Learned estimates of DFT results for known or invented materials (not first-principles results):

Task: estimate the ML-r2SCAN shifted to the HSE06 gap result for Rb2AgAl3F12 (space group R-3m, rhombohedral).
Answer: energy at which direct absorption first reaches 1 per micrometre 7.47 eV

Q: What does ML-r2SCAN shifted to the HSE06 gap give for cubic ZnZrF6?
A: The energy at which direct absorption first reaches 1 per micrometre is 8.74 eV.

Task: estimate the ML-r2SCAN shifted to the HSE06 gap result for CaMnSiO4F (space group P-1, triclinic).
Answer: energy at which direct absorption first reaches 1 per micrometre 3.57 eV

Task: estimate the ML-r2SCAN shifted to the HSE06 gap result for Zr3TiGe4O12 (space group Pm, monoclinic).
Answer: energy at which direct absorption first reaches 1 per micrometre 3.73 eV

Q: What does ML-r2SCAN+rVV10 shifted to the HSE06 gap give for C6H13N3O11P2Zn2 (space group P-1, triclinic)?
A: The energy at which direct absorption first reaches 1 per micrometre is 5.95 eV.

Q: What does ML-r2SCAN shifted to the HSE06 gap give for Ca2SiS4 (space group Pnma)?
A: The energy at which direct absorption first reaches 1 per micrometre is 4.65 eV.

Task: estimate the ML-r2SCAN+rVV10 shifted to the HSE06 gap result for KTl2GaWSe6 (space group P2_1, monoclinic).
Answer: energy at which direct absorption first reaches 1 per micrometre 2.35 eV

Task: estimate the ML-r2SCAN+U shifted to the HSE06 gap result for Mg3Fe4NiMo4O16 (space group P6_3mc, hexagonal).
Answer: energy at which direct absorption first reaches 1 per micrometre 1.91 eV

Task: estimate the ML-r2SCAN shifted to the HSE06 gap result for MgHBO2 (space group C2, monoclinic).
Answer: energy at which direct absorption first reaches 1 per micrometre 7.15 eV

Q: What does ML-r2SCAN+rVV10 shifted to the HSE06 gap give for C2H8Cl6CuNCe (space group P2_1/c, monoclinic)?
A: The energy at which direct absorption first reaches 1 per micrometre is 2.94 eV.

Q: What does ML-r2SCAN+U shifted to the HSE06 gap give for Ti3Co3Bi2B4O20 (space group P21/c)?
A: The energy at which direct absorption first reaches 1 per micrometre is 1.71 eV.

Task: estimate the ML-r2SCAN+U shifted to the HSE06 gap result for NiCoScO4 (space group Imma).
Answer: energy at which direct absorption first reaches 1 per micrometre 3.09 eV